Machine-learned estimates follow: all values approximate what the named method would give, and none is a calculation or measurement. Some random noise has been added.

System: a vacancy of Ge next to interstitial Pd in diamond-cubic Ge (Fd-3m); functional: ML-predicted HSE06 hybrid DFT; association energy (neutral defects, positive means attraction): 2.56 eV.
Based on ML-predicted HSE06 hybrid DFT, the Eb (isolated defects minus complex) for neutral defects for the La–F complex (La_Si–F_i) in zincblende SiGe (an ordered alloy) is estimated at 1.8 eV.
[ML-predicted HSE06 hybrid DFT] The association energy (positive means attraction) for neutral defects for a defect pair of a fluorine interstitial defect and a vanadium interstitial defect in diamond-cubic germanium (Fd-3m) is about 1.45 eV.
With the ML-predicted r2SCAN meta-GGA functional, the bulk-to-interface transfer energy (dopant energy at the best interface site minus that in the semiconductor) for an interstitial Zr atom at the plane of contact between Sc3Si5 and Si(001) (remark: an idealized interface) works out to -1.43 eV.
For the interfacial segregation energy (energy at the preferred interface site, taking the semiconductor interior as zero) for a single Na interstitial at the Re (hcp)/Si(111) interface (remark: an idealized interface), the ML-predicted r2SCAN meta-GGA value is -0.11 eV.
When P at a site normally held by Si at the junction of ScAg and SiGe(001) (remark: an idealized interface) is treated with ML-predicted r2SCAN meta-GGA, the segregation energy per atom (most stable interface position minus a position inside the semiconductor) is -1.5 eV.
The table lists the ML-predicted HSE06 hybrid DFT binding energy of the complex (energy cost of separating the pair) for neutral defects for the As<sub>In</sub>-Hf<sub>i</sub> associate in zinc-blende InP as about 1.4 eV.
In the case of an interface between HfGe2 and Si(110) containing an interstitial Zr atom (remark: an idealized interface), the interfacial dopant segregation energy from ML-predicted r2SCAN meta-GGA is -1.95 eV.
Density functional theory with ML-predicted r2SCAN meta-GGA puts the relaxed separation work for the Pb(001)/Sn-terminated Zr2SnC(0001) boundary decorated with 7.3e14 C atoms per square centimetre (remark: not checked against measurements) at about 0.7 J/m².
Checked the ML-predicted HSE06 hybrid DFT binding energy Eb (> 0 is attractive) for neutral defects for a Na interstitial next to a Ga substitutional on Ge (Naᵢ–Ga_Ge) in zinc-blende Si₀.₅Ge₀.₅ (alloy in an ordered configuration) and got 1.40 eV.
We report the ML-predicted HSE06 hybrid DFT binding energy (neutral pair from neutral constituents, energy released on pairing) for the Nb_i–Ba_Ga center in wurtzite GaN (No. 186) as 3.8 eV.
According to ML-predicted r2SCAN meta-GGA, the segregation energy per dopant atom for SrSi on Si(110) with Bi on the Si sublattice at the interface (remark: an idealized interface) equals -1.6 eV.
What does ML-predicted HSE06 hybrid DFT give for the binding energy of the complex for neutral pair from neutral constituents (> 0 is attractive) of a Hf interstitial defect next to Ni at the Ge position in zincblende SiGe (ordered arrangement of the alloy atoms)? about 2.3 eV.
